A fitted model's guesses (not simulated directly).

## Y(OLi)3(0001) (P63/m), from the bulk band edges
ML-r²SCAN results
ionisation energy: 4.75 eV

## GdNb3O9(10-2) (P21/m), from the bulk band edges
ML-r²SCAN results
ionisation energy: 7.80 eV

## NiSb2O4(001) (P2/m), from the bulk band edges
ML-HSE06 results
ionisation energy: 5.71 eV

## Cd4Ta2O9(10-14) (P-3c1), from the bulk band edges
ML-r²SCAN results
ionisation energy: 6.83 eV

## Ca2RhTaO6 (P21/c), (010) surface, from the bulk band edges
ML-HSE06 results
ionisation energy: 6.38 eV

## Ca2HfO4(110) (Cmce), from the bulk band edges
ML-r²SCAN results
ionisation energy: 5.25 eV

## CuSeO4·5H2O(011) (P-1), from the bulk band edges
ML-r2SCAN+rVV10 results
ionisation energy: 6.39 eV

## Mn4Si4O13(100) (P1), from the bulk band edges
ML-r2SCAN+U results
ionisation energy: 6.17 eV

## La24YIn7O48(001) (Cm), from the bulk band edges
ML-r²SCAN results
ionisation energy: 5.22 eV

## BaSr3Ge2Te4S4 (P21/m), (001) surface, from the bulk band edges
ML-HSE06 results
ionisation energy: 3.86 eV

## AsBiS3(001) (Pnma), from the bulk band edges
ML-r2SCAN+rVV10 results
ionisation energy: 5.70 eV

## Ca2Fe(BO3)2(010) (C2/m), from the bulk band edges
ML-HSE06 results
ionisation energy: 4.66 eV

## V2Co3Bi3O8F8 (C2/c), (11-1) surface, from the bulk band edges
ML-HSE06 results
ionisation energy: 6.76 eV

## Co2(TeO3)Cl2 (Pnma), (011) surface, from the bulk band edges
ML-r2SCAN+U results
ionisation energy: 7.00 eV

## magnesium tungstate (MgWO4) (C2/c), (001) face, from the bulk band edges
ML-r²SCAN results
ionisation energy: 8.22 eV

## Y6MoO12(0001) (R-3), from the bulk band edges
ML-HSE06 results
ionisation energy: 6.99 eV

## potassium hexafluorotechnetate(IV) (K2TcF6) (P-3m1), (01-11) face, from the bulk band edges
ML-HSE06 results
ionisation energy: 8.18 eV

## dibarium silicide (Ba2Si) (Pnma), (101) face, from the bulk band edges
ML-r²SCAN results
ionisation energy: 2.21 eV

## In2CaMnO6(001) (P21/c), from the bulk band edges
ML-r2SCAN+U results
ionisation energy: 5.66 eV

## Rb3LiSb2O7 (C2221), (310) surface, from the bulk band edges
ML-r²SCAN results
ionisation energy: 5.50 eV

## Hf3O3N2(010) (Cm), from the bulk band edges
ML-r²SCAN results
ionisation energy: 5.53 eV

## Al2WS6(001) (P42/mnm), from the bulk band edges
ML-r²SCAN results
ionisation energy: 5.88 eV

## K4HgAs2(01-12) (R-3m), from the bulk band edges
ML-r2SCAN+rVV10 results
ionisation energy: 2.54 eV

## Sb2Si2O7(111) (C2/m), from the bulk band edges
ML-HSE06 results
ionisation energy: 6.22 eV

## AlGaO3(01-18) (R-3c), from the bulk band edges
ML-HSE06 results
ionisation energy: 8.74 eV

## PbInVO5(110) (C2/m), from the bulk band edges
ML-r²SCAN results
ionisation energy: 6.13 eV

## Mn2PtS6(0001) (P-3m1), from the bulk band edges
ML-HSE06 results
ionisation energy: 6.11 eV

## lanthanum(III) selenide (La2Se3) (C2/m), (10-1) face, from the bulk band edges
ML-HSE06 results
ionisation energy: 5.72 eV

## Ba2WO5(001) (Pnma), from the bulk band edges
ML-HSE06 results
ionisation energy: 4.67 eV

## Cu(BI4)2(001) (C2/m), from the bulk band edges
ML-r2SCAN+rVV10 results
ionisation energy: 6.16 eV

## SrAg2CoF6 (P21/c), (10-1) surface, from the bulk band edges
ML-HSE06 results
ionisation energy: 6.53 eV

## AgVMoTeO8 (P2/c), (110) surface, from the bulk band edges
ML-r2SCAN+U results
ionisation energy: 7.23 eV